Machine-learning estimates, not calculations

compound, functional, remark, interfacial work of separation [J/m^2]
dimolybdenum nitride (101)/LaGa2(10-12), ML-r2SCAN+rVV10, -, 3.66
hexagonal niobium nitride (10-12)/calcium sulfide (100), ML-r2SCAN+rVV10, this method failed a lab check: work of separation, 1.76
Pnnm FeSe2(101) on Pm-3m KZnF3(100), ML-r2SCAN+rVV10, -, 0.59
palladium(110)/titanium disilicide (021) (Cmcm), ML-r2SCAN+rVV10, -, 4.65
Nb3Te(111)/yttrium oxyfluoride (0001), ML-r2SCAN+rVV10, this method failed a lab check: work of separation, 0.99
Pnma TiB(001) on C2/m Ga4GeO8(001), ML-r2SCAN+rVV10, this method failed a lab check: work of separation, 4.14
P21/c NdSe2(10-2) on Pnnm CaBr2(100), ML-r2SCAN+rVV10, -, 0.5
platinum digermanide (010)/TiGa3(001), ML-r2SCAN+rVV10, -, 2.5
Cu(001) on KMgF3(110) (cubic perovskite structure), ML-r2SCAN+rVV10, this method failed a lab check: a work of adhesion's change between two substrates, 0.53
monoclinic bismuth vanadate (110)/strontium oxide (100), ML-r2SCAN+rVV10, -, 0.62
VTc(110)/ZrW2(110), ML-r2SCAN+rVV10, -, 5.23
Pm-3m TiTc(111) on P63/mmc Nb4AlC3(0001), ML-r2SCAN+rVV10, -, 4.64
scandium trialuminide (100)/CaAg(010), ML-r2SCAN+rVV10, -, 1.58
tantalum hemicarbide (0001) (anti-CdI2 structure) with a rhenium(0001) overlayer, ML-r2SCAN+rVV10, "this method has passed no lab check, and failed one on pairs that react", 5.77
ilmenite-type calcium stannate (01-12)/magnesium germanium arsenide (100), ML-r2SCAN+rVV10, -, 1.39
P63/mmc Re(10-10) on I4/mcm Ta2B(001), ML-r2SCAN+rVV10, -, 5.79
dizirconium silicide (001)/rhodium silicide (100), ML-r2SCAN+rVV10, -, 4.12
tantalum phosphide (101)/Nb5Ge3(211), ML-r2SCAN+rVV10, -, 3.32
Sr3GeO(001)/gallium arsenide (110), ML-r2SCAN+rVV10, -, 1.06
Pm-3m RbCaF3(100) on P63mc GaN(10-10), ML-r2SCAN+rVV10, -, 1.12
Ga-terminated Ti2GaC(0001) (211 MAX structure) with a lithium(110) overlayer, ML-r2SCAN+rVV10, "this method has passed no lab check, and failed one on pairs that react", 2.04
Pnma IrSi(011) on Fm-3m Al(111), ML-r2SCAN+rVV10, -, 2.49
PtCoO2(01-12)/ruthenium diarsenide (010), ML-r2SCAN+rVV10, this method failed a lab check: work of separation, 1.69
Ni2In3(0001)/SrTl(111), ML-r2SCAN+rVV10, -, 1.8